Machine-learning estimates, not calculations

{"compound": "PtSe₂(0001)/Zr₅Si₃(10-10)", "method": "ML-estimated r2SCAN+rVV10", "work of interfacial separation [J m-2]": 2.29}
{"compound": "TaN(11-20) (P-62m)/PbClF(001)", "method": "ML-estimated r2SCAN+rVV10", "remark": "this method failed a lab check: work of separation", "work of interfacial separation [J m-2]": 0.36}
{"compound": "TaO₂(100)/Pd(100)", "method": "ML-estimated r2SCAN+rVV10", "work of interfacial separation [J m-2]": 2}
{"compound": "P212121 BaGeO3(001) on I4122 CdAs2(110)", "method": "ML-estimated r2SCAN+rVV10", "work of interfacial separation [J m-2]": 0.8}
{"compound": "Co₂FeAl(110)/TiSi₂(111) (Fddd)", "method": "ML-estimated r2SCAN+rVV10", "work of interfacial separation [J m-2]": 3.31}
{"compound": "Ir(001)/VB(111) (CrB type)", "method": "ML-estimated r2SCAN+rVV10", "remark": "this method has passed no lab check, and failed one on pairs that react", "work of separation (WoS) [J m-2]": 6.19}
{"compound": "Rb₂Se(111)/B₆O(01-12)", "method": "ML-estimated r2SCAN+rVV10", "work of interfacial separation [J m-2]": 0.76}
{"compound": "Pd₂Si(11-21)/SrZn₂P₂(0001)", "method": "ML-estimated r2SCAN+rVV10", "remark": "this method failed a lab check: work of separation", "work of interfacial separation [J m-2]": 1.45}
{"compound": "I4/mcm Pt3Ge(211) on P63/mmc Ta3AlC2(0001)", "method": "ML-estimated r2SCAN+rVV10", "work of interfacial separation [J m-2]": 4.99}
{"compound": "I4/mcm Hf2Ge(112) on R-3m Ba3P2O8(0001)", "method": "ML-estimated r2SCAN+rVV10", "remark": "this method failed a lab check: work of separation", "work of interfacial separation [J m-2]": 1.07}
{"compound": "Nb₃Te(110)/Pt(110)", "method": "ML-estimated r2SCAN+rVV10", "work of interfacial separation [J m-2]": 6.26}
{"compound": "Pna21 MgGeN2(010) on Immm RbO(011)", "method": "ML-estimated r2SCAN+rVV10", "work of interfacial separation [J m-2]": 0.39}
{"compound": "Mo₂N(101)/KCl(110)", "method": "ML-estimated r2SCAN+rVV10", "remark": "this method failed a lab check: work of separation", "work of interfacial separation [J m-2]": 0.66}
{"compound": "BAs(110)/BaBiO₃(10-1)", "method": "ML-estimated r2SCAN+rVV10", "work of interfacial separation [J m-2]": 2.1}
{"compound": "Cu₃NbSe₄(110)/ScF₃(110)", "method": "ML-estimated r2SCAN+rVV10", "work of interfacial separation [J m-2]": 0.56}
{"compound": "TlAgTe(001)/MgTiO₃(0001)", "method": "ML-estimated r2SCAN+rVV10", "work of interfacial separation [J m-2]": 0.62}